Surrogate-model predictions

## m-ZrO2, Se(O)-Si(Zr) complex
ML-predicted HSE results
remark: shallow levels aren't counted
transition level below conduction band (+4/+2): 4.12 eV

## ordered Hf0.5Zr0.5O2 (space group Pc, No. 7), Ga(Hf)-O(i) complex, compositionally ordered alloy
ML-HSE results
remark: shallow levels aren't counted
transition level above valence band (-1/-3): 2.46 eV

## 4H-SiC, K(C)-Ti(Si) complex
surrogate HSE results
binding energy (positive if they attract) (K_C(+1) + Ti_Si(0) → K_C–Ti_Si(+1)): 1.29 eV

## AlAs, F(As)-Ga(Al) complex
surrogate HSE results
binding energy (positive if they attract) (F_As(-2) + Ga_Al(0) → F_As–Ga_Al(-2)): 0.5 eV

## Si, Ag(Si)-Sr(Si) complex
estimated HSE results
remark: shallow levels aren't counted
transition level above valence band (0/-1): 0.9 eV

## GaN, Y(Ga)-Cu(i) complex
ML-estimated HSE results
binding energy (positive if they attract) (Y_Ga(0) + Cu_i(+1) → Y_Ga–Cu_i(+1)): 0.28 eV

## Y2O3 (space group Ia-3, No. 206), vanadium interstitial migration, bixbyite, charge state +5
ML-estimated r²SCAN results
migration barrier: 1.9 eV

## β-Ga2O3 (space group C2/m), Mo on Ga's site next to a vacancy of O
ML-estimated HSE results
binding energy (positive if they attract) (Mo_Ga(0) + v_O(+2) → Mo_Ga–v_O(+2)): 0.27 eV